Estimates for ideal, clean interfaces

ML-predicted r2SCAN+rVV10 run on β-Mn-type Mo3Al2C(100) covered by hexagonal VP(10-10) finished: ideal work of separation = 3.41 J/m²
ML-predicted r2SCAN+rVV10 run on fcc Ac(111) covered by cubic MgAg(111) finished: ideal work of separation = 1.95 J/m²
ML-predicted r2SCAN+rVV10 run on C15 LuIr2(110) covered by D022 NbGa3(112) finished: ideal work of separation = 3.74 J/m²
ML-predicted r2SCAN+rVV10 run on Pm-3m HoHg(110) on P63/mmc Er(0001) finished: ideal work of separation = 2.36 J/m²
ML-predicted r2SCAN+rVV10 run on CaFe2O4-type SrIn2O4(100) covered by fcc Au(111) (remark: this method failed a lab check: work of separation) finished: ideal work of separation = 1.27 J/m²
ML-predicted r2SCAN+rVV10 run on monoclinic YTaO4(010) covered by fcc Ac(111) (remark: this method failed a lab check: work of separation) finished: ideal work of separation = 1.2 J/m²
ML-predicted r2SCAN+rVV10 run on fcc Rh(110) covered by tetragonal MoSi2(001) finished: ideal work of separation = 5.36 J/m²
ML-predicted r2SCAN+rVV10 run on B2 ErMg(100) covered by tetragonal MnGa(001) finished: ideal work of separation = 2.7 J/m²
ML-predicted r2SCAN+rVV10 run on tetragonal BaMoO4(001) covered by hexagonal WC(10-10) (remark: this method failed a lab check: work of separation) finished: ideal work of separation = 0.49 J/m²
ML-predicted r2SCAN+rVV10 run on fcc Ag(110) covered by orthorhombic Cr3C2(001) finished: ideal work of separation = 2.54 J/m²
ML-predicted r2SCAN+rVV10 run on tetragonal Sn(110) covered by hexagonal PdTe(10-10) finished: ideal work of separation = 1.12 J/m²
ML-predicted r2SCAN+rVV10 run on cubic HfN(100) covered by monoclinic Ni3Sn4(100) finished: ideal work of separation = 2.83 J/m²
ML-predicted r2SCAN+rVV10 run on rock-salt LiF(100) covered by cubic NaF(100) finished: ideal work of separation = 0.29 J/m²
ML-predicted r2SCAN+rVV10 run on Cd(0001)–Li3PO4(110) interface (remark: this method failed a lab check: a work of adhesion's change between two substrates) finished: ideal work of separation = 0.36 J/m²
ML-predicted r2SCAN+rVV10 run on cubic BeS(110) covered by cubic MgAg(100) (remark: this method failed a lab check: work of separation) finished: ideal work of separation = 0.64 J/m²
ML-predicted r2SCAN+rVV10 run on Au(001)–rutile-structured GeO2(110) interface (remark: this method failed a lab check: a work of adhesion's change between two substrates) finished: ideal work of separation = 0.76 J/m²
ML-predicted r2SCAN+rVV10 run on Fm-3m DyH2(110) on Pm-3m CsCl(110) (remark: this method failed a lab check: work of separation) finished: ideal work of separation = 0.33 J/m²
ML-predicted r2SCAN+rVV10 run on tetragonal CuAl2(101) covered by hexagonal AlB2(0001) finished: ideal work of separation = 2.39 J/m²
ML-predicted r2SCAN+rVV10 run on hexagonal Sr(10-11) covered by tetragonal Ta2Ni(101) finished: ideal work of separation = 2.06 J/m²
ML-predicted r2SCAN+rVV10 run on tetragonal LaCuOS(102) covered by L12 ThRh3(110) (remark: this method failed a lab check: work of separation) finished: ideal work of separation = 1.95 J/m²
ML-predicted r2SCAN+rVV10 run on tetragonal BiOF(001) covered by orthorhombic SrZrO3(010) finished: ideal work of separation = 0.87 J/m²
ML-predicted r2SCAN+rVV10 run on hexagonal Sc5Ge3(0001) covered by monoclinic TaAs2(20-1) finished: ideal work of separation = 2.52 J/m²
ML-predicted r2SCAN+rVV10 run on cubic CoAl(111) covered by tetragonal Ni3P(110) finished: ideal work of separation = 3.75 J/m²
ML-predicted r2SCAN+rVV10 run on rhombohedral Ba3Nb2O8(0001) covered by cubic AuZn(100) (remark: this method failed a lab check: work of separation) finished: ideal work of separation = 0.49 J/m²
ML-predicted r2SCAN+rVV10 run on P63mc AlN(11-20) on R-3 ZnPdF6(01-12) finished: ideal work of separation = 2.59 J/m²
ML-predicted r2SCAN+rVV10 run on P63/mmc Re(10-11) on Fm-3m TaC(100) finished: ideal work of separation = 3.64 J/m²
ML-predicted r2SCAN+rVV10 run on Fm-3m Ca(100) on C2/m CuAl(001) finished: ideal work of separation = 2.29 J/m²
ML-predicted r2SCAN+rVV10 run on Pnma YCuS2(100) on Cmcm Sr3Sn2O7(100) finished: ideal work of separation = 0.77 J/m²
ML-predicted r2SCAN+rVV10 run on bcc Nb(110) covered by hexagonal Zr5Si3(0001) finished: ideal work of separation = 3.99 J/m²
ML-predicted r2SCAN+rVV10 run on hcp Er(0001) covered by hexagonal Ti(10-11) finished: ideal work of separation = 3.08 J/m²
ML-predicted r2SCAN+rVV10 run on F-43m GaSb(110) on I-4 ZnIn2Te4(100) finished: ideal work of separation = 0.46 J/m²
ML-predicted r2SCAN+rVV10 run on triclinic CaGe2O5(010) covered by cubic ScSe(100) (remark: this method failed a lab check: work of separation) finished: ideal work of separation = 0.9 J/m²